Rough figures, taken from calculations and perturbed at random.

For the metastable transition level above valence band (+1/0) of Al on Y's site next to Si on Y's site in cubic Y2O3 (Ia-3), approximate HSE06 yields about 5.09 eV.
Next is an Al-for-Zn substitution neighboring a Te-site vacancy in ZnTe (F-43m) (remark: the host may rearrange around Al_Zn–v_Te(0); the host may rearrange around Al_Zn–v_Te(-1); Al_Zn–v_Te can rearrange into a lower defect), where approximate r2SCAN puts the metastable transition level above valence band (0/-1) at 0.85 eV.
The approximate HSE06 data give the metastable transition level above valence band (-1/-2) for an Al-for-Ti substitution neighboring a Mg-for-Ti substitution in anatase TiO<sub>2</sub> as 2.0 eV.
Applied to an Al-for-Si substitution neighboring a Li interstitial in quartz (SiO<sub>2</sub>) (P3<sub>2</sub>21) (remark: some electrons of Al_Si–Li_i(-2) may be the host's own), approximate HSE06 gives the metastable transition level above valence band (-1/-2) as 7.06 eV.
Result for a Ga-for-Zn substitution neighboring a Sn-for-Zn substitution in wurtzite ZnO (P6<sub>3</sub>mc), approximate HSE06 level, metastable transition level above valence band (+3/+2): 2.34 eV.
For reference, the approximate HSE06 metastable transition level above valence band (-3/-4) for a Ba-for-Hf substitution neighboring a C-for-O substitution in monoclinic HfO<sub>2</sub> is 3.89 eV.
For N on O's site next to Na on Mg's site in MgO (Fm-3m), approximate HSE06 gives the metastable transition level above valence band (+1/0) as 0.89 eV.
With exchange and correlation described by approximate PBE0, the metastable transition level above valence band (-1/-2) for a Si antisite on the N site neighboring a Ti-for-Si substitution in beta-Si<sub>3</sub>N<sub>4</sub> is about 4.29 eV.
In this work, the metastable transition level above valence band (+2/+1) for a F-for-O substitution neighboring a H interstitial in wurtzite BeO (P6<sub>3</sub>mc) at the approximate HSE06 level is 5.26 eV.
